Neural-network predictions (not simulated directly).

ML-r2SCAN run on LuFeCo4(311) (space group F-43m) finished: vacuum work function = 3.88 eV